Estimates, from a fitted model

For each compound: ML-estimated volume per atom [Å³]; ML-estimated elastic modulus [GPa]
Ba4 Cl1 Ge3 Na1 Se10 | 29.5 37.9
Cl4 Fe1 Li1 | 22.2 26.3
BaHoAlO4 | 14.42 155
Al1 Cd1 F7 Na2 | 12.62 66
Cd3 Er1 P3 | 22.6 90
AgH7C5O2 | 9.59 17.7
PrP$_2$H$_2$CS$_6$ | 20.1 32.3
Sr2Fe2Se2OF2 | 17.34 88
Fe1 I4 K3 N1 O3 | 29.2 19.5
Br1 Ho1 In2 O4 | 15.73 110
Bi1 Sr3 | 40.3 36.0
Gd1 O3 Zn1 | 12.14 157
F1 Fe1 O3 Zr1 (space group P2$_1$/c) | 11.96 165
Sr3KRu2O9 | 14.23 94
F17 H6 Na3 O2 Sb4 | 13.23 28.6
Ag1 Au4 F1 O6 | 13.71 74
Ag1 F2 Fe1 O4 S1 | 12.59 59
Eu8 H10 O5 (space group P2$_1$) | 14.04 84
Al1 H4 Rb2 | 19.70 21.8
Br2 Ca3 O4 Si1 | 17.79 77
Ba2 H6 Mg1 Re1 | 13.98 82
CaCsPS4 | 27.5 28.4
Nb6Al5 | 16.58 250
Cs3 Fe1 Ge2 O7 | 19.28 52
Ca1 O6 Ru1 Sr2 | 13.61 139
Al2 As3 H12 N3 O12 | 9.59 51
CeSi3Te (space group I4mm) | 22.0 113
Ge2 Hf1 O7 Sr1 | 13.83 129
B5 H9 La2 N4 O15 (space group Cc) | 10.05 53
Bi2 H3 O9 P3 | 13.44 48.1
Al5 H6 I3 N1 Nb1 O1 | 18.86 31.6
CuSi | 14.02 157